Surrogate-model predictions for materials that may not exist (not first-principles results)

formula; space group; system; functional; result
Ge3In; P63/mmc; (10-10) surface plane; ML-RPBE; *OH adsorption energy ΔE from RPBE -0.06 eV
Sr2YGaS5; Cmc21; (110) surface plane; ML-RPBE; DFT-RPBE adsorption energy E_ads of H 0.99 eV
AlC2P; I-42d; (110) surface; ML-RPBE; DFT-RPBE adsorption energy E_ads of H -0.74 eV
FePd6Au; P4/mmm; (111) surface plane; ML-RPBE; DFT-RPBE adsorption energy E_ads of H -0.36 eV
AuDy3Te2; Immm; (103) surface plane; an ML model of the study of adsorption in HSE06 (starting from r²SCAN+rVV10's structures); Ead of H using HSE06 -0.42 eV
VC3O3S; P-1; (100) surface plane; ML-RPBE; *CH3 adsorption energy ΔE from RPBE 1.16 eV
AgPd2Pt; R-3m; (0001) surface plane; an ML model of the study of adsorption in HSE06+D4 (starting from r²SCAN+rVV10's structures); HSE06+D4 adsorption energy of sulfur -1.39 eV
NiPo; P4/nmm; (001) surface; an ML model of the study of adsorption in HSE06+D4 (starting from r²SCAN+rVV10's structures); HSE06+D4 adsorption energy of hydrogen 0.37 eV